Approximate values from a learned model (not first-principles results)

ML-DFT (r2SCAN) run on GdY₈Sc₇O₂₄ (Pnma) finished: ε_elec from r2SCAN = 4.3
ML-DFT-PBEsol run on Cr₂InGe (P6₃/mmc) finished: heat of formation = 0.2 eV per atom
ML-r²SCAN+U run on Ba₂Pd₃O₈ (P6₃) (remark: without LO-TO splitting) finished: highest-frequency Γ mode without LO–TO splitting = 626 cm-1
ML-DFT (r2SCAN) run on La₄Y₃Mg (P4/mmm), (001) surface plane finished: WF = 2.9 eV
ML-DFT (r2SCAN) run on film of AlIn on a-SiO₂ (remark: a learned potential made the glass; this method failed a lab check) finished: Φm,eff = 4.0 eV
ML-hybrid DFT (HSE06) run on TlTaSBr₄ (C2) finished: estimated energy gap = 2.5 eV
ML-r²SCAN+D3 run on amorphous Sb29Ge21Si8Se42 (remark: a learned potential made the glass) finished: E_form = -0.1 eV per atom
ML-r²SCAN+rVV10 with HSE06 band edges run on CuPd(110) on GeO2(100) (rutile structure) finished: φBn = -0.1 eV